Approximate values: calculated results with some random noise added.

For the three-dimensional migration energy for Ge_i diffusion in zinc-blende ZnTe (q=0) (remark: The lowest form's or the saddle's largest moves, in the smaller cell and then in HSE06, add up to over 0.8 Å, so HSE06's value is less sure), the approximate r2SCAN value is 0.47 eV.
Within the approximate r2SCAN approximation, the migration energy for two-dimensional diffusion in the (0 0 1) plane for diffusion of silicon-site aluminum via silicon vacancies in 4H-silicon carbide (q=-2, unpaired electrons: 3) (remark: The lowest form has the vacancy as far from the guest as the definition allows, so they may repel, and be kept together only by the definition; If the spin changes on the way, to 1 unpaired electrons, the barrier in r2SCAN could be as low as 3.64 eV) takes the value about 3.63 eV.
The approximate r2SCAN result for the three-dimensional migration energy of Hf migration by the interstitial mechanism in LaAlO3 (R-3c, rhombohedral, charge +4) (remark: In r2SCAN a form with the displaced host atom further from the guest, or the host further rearranged, lies up to 0.5 eV below the lowest compact form) is 3.04 eV.
Going by approximate HSE06, the three-dimensional migration energy for diffusion of oxygen-site fluorine via oxygen vacancies in rutile tin dioxide (q=+3) (remark: The guest and the vacancy have formal charges of one sign, so they may repel, and be kept together only by the definition) should be about 1.6 eV.
With the approximate HSE06 functional, the three-dimensional migration energy for C_i diffusion in diamond-cubic silicon (q=0) works out to 1.26 eV.
If approximate r2SCAN is used for Ag_i diffusion in zinc-blende cadmium telluride (q=+1), the resulting three-dimensional migration energy is about 0.08 eV.
The approximate HSE06 number for the migration energy for two-dimensional diffusion in the (1 0 0) plane of C_i diffusion in monoclinic zirconia (q=-2) is 2.07 eV.
Approximate HSE06 puts the migration energy for two-dimensional diffusion in the (1 0 0) plane for Si_i diffusion in monoclinic zirconia (q=+4) at about 2.15 eV.
